Compound  Symmetry  System  Method  Remark  Result
Ca3Pr3Ni11  Amm2  -  ML-DFT (PBEsol)  -  formation energy per atom -0.20 eV per atom
amorphous Al89Sc11 oxide  -  -  ML-r2SCAN+rVV10  a learned potential made the glass  ΔE_form -3.30 eV per atom
amorphous Ti-Mg-O (cation ratio Ti:Mg = 92:8)  -  -  ML-r2SCAN+rVV10  a learned potential made the glass  Young's modulus 124 GPa
Ni-Ca glass (37 at.% Ca, balance Ni)  -  -  ML-r2SCAN meta-GGA  a learned potential made the glass  ΔE_form -0.02 eV per atom
Al2F7  R3m  O substitutional on F (O_F), at the chemical potential limit most favorable to the defect  ML-r2SCAN with HSE06 band edges  further charges may be stable  energy of defect formation with the Fermi level at the gap centre 1.80 eV
film of hexagonal GaN(11-20) on Zn2PN3(100)  -  -  ML-r2SCAN+rVV10 with HSE06 band edges  -  ΔEv (GaN relative to Zn2PN3) 0.47 eV
Rb2SbO3  Pnma  -  ML-r2SCAN meta-GGA  -  predicted energy gap 2.78 eV
SrSn0.5Ti0.5O3/PbHf0.5Ge0.5O3 heterojunction grown on BaHf0.75Ti0.25O3(001)  -  -  an ML model of a dielectric-dependent hybrid with spin–orbit coupling  this method failed a lab check  ΔEv (SrSn0.5Ti0.5O3 relative to PbHf0.5Ge0.5O3) -0.97 eV